Surrogate-model predictions

When Cu2ZnGeS4 (110) (I-42m) covered by Y3TaO7 (100) (C2221) is calculated with surrogate r2SCAN+rVV10, the W_sep is 0.91 J m⁻².
When InN (0001)A (P63mc) covered by Sb2TeSe2 (0001) (R3m) is calculated with surrogate r2SCAN+rVV10, the W_sep is 0.78 J m⁻².
When Im-3m Mo(110) on R-3 CaSnO3(01-12) is calculated with surrogate r2SCAN+rVV10 (remark: this method failed a lab check: work of separation), the W_sep is 2.24 J m⁻².
When CoSi2 (110) (Fm-3m) covered by Pd (110) (Fm-3m) is calculated with surrogate r2SCAN+rVV10, the W_sep is 4.3 J m⁻².